ML-DFT-r2SCAN gives crystalline CoW on an a-HfO2 substrate (remark: a learned potential made the glass; this method failed a lab check) an effective work function (EWF) of 4.2 eV.
ML-DFT-r2SCAN predicts that crystalline VC on amorphous ZrO2 with 4.5 O/nm² between them (remark: a learned potential made the glass; this method failed a lab check) has an effective work function (EWF) of 3.9 eV.
ML-DFT-r2SCAN predicts that IrMg on amorphous HfO2 with 2 O/nm² between them (remark: a learned potential made the glass; this method failed a lab check) has an effective work function (EWF) of 3.8 eV.
ML-DFT-r2SCAN predicts that Tc3Ag on an a-SiO2 substrate (remark: a learned potential made the glass; this method failed a lab check) has an effective work function (EWF) of 4.0 eV.
ML-DFT-r2SCAN predicts that largely disordered Hf3Ru on amorphous ZrO2 with 7 O/nm² between them (remark: a learned potential made the glass; this method failed a lab check) has an effective work function (EWF) of 3.5 eV.
ML-DFT-r2SCAN predicts that Tc3Ni on an a-ZrO2 substrate, with 4.5 O/nm² at the interface (remark: a learned potential made the glass; this method failed a lab check) has an effective work function (EWF) of 4.7 eV.
ML-DFT-r2SCAN predicts that Sc3Ti on amorphous HfSiO4 with 2 O/nm² between them (remark: a learned potential made the glass; this method failed a lab check) has an effective work function (EWF) of 3.7 eV.
ML-DFT-r2SCAN gives Zn3Sn on an a-HfO2 substrate (remark: a learned potential made the glass; this method failed a lab check) an effective work function (EWF) of 4.0 eV.